A machine-learned model estimated all of the following values to approximate the stated functional; they are not calculations or measurements. Some random noise has been added.

The ML-hybrid DFT (HSE06) number for the binding energy of the complex for neutral pair from neutral constituents (positive = bound) of a defect pair of substitutional phosphorus on the oxygen site and a sodium interstitial in B1 magnesium monoxide is 5.4 eV.
For a system consisting of Bi on Te's site next to H on Te's site in zinc-blende CdTe (F-43m), the ML-hybrid DFT (HSE06) association energy (neutral defects, > 0 is attractive) is 0.8 eV.
[ML-hybrid DFT (HSE06)] The association energy (positive if bound) for neutral defects for Na(Si)-Sb(Zr) in zircon (ZrSiO4) is 5.0 eV.
The table lists the ML-r2SCAN+rVV10 work of separation for a layer of Re (0001) on a substrate of TaN-terminated TaN (11$\bar{2}$1) (ε-TaN structure) with S at a coverage of 0.81 ML sandwiched between them (remark: this method has passed no lab check, and failed one on pairs that react) as 2.0 J/m2.
Property: interstitial trapping energy (energy before capture minus energy after, neutral charge states throughout); system: the defect in diamond-cubic Ge made by adding the Al_i defect to a vacancy whose nearest neighbours include two C; ML-hybrid DFT (HSE06) value: about 6.3 eV.
Going by ML-DFT (r2SCAN), the segregation energy (minimum dopant energy over interface sites minus its energy within the semiconductor) for substitutional P on the Si site at the boundary between Si (110) and a film of HfGa$_{3}$ (relaxed from COD 1522705) (remark: an idealized interface) should be -1.01 eV.
Our ML-hybrid DFT (HSE06) estimate of the pairing energy for neutral pair from neutral constituents (positive if bound) for V_{In}–Pt_{Ga} in indium gallium zinc oxide (InGaZnO₄) (P2/m, #10, ordered alloy structure) is about 0.76 eV.
ML-DFT (r2SCAN) segregation energy (minimum dopant energy over interface sites minus its energy within the semiconductor) for an extra B atom between lattice sites sitting between the LaOs$_{2}$ film and the Si (111) surface (remark: an idealized interface): about -4.5 eV.
System: a complex of a substitutional Na dopant and interstitial Mo in Si; functional: ML-hybrid DFT (HSE06); binding energy (positive if they attract) (between neutral defects): 2.8 eV.
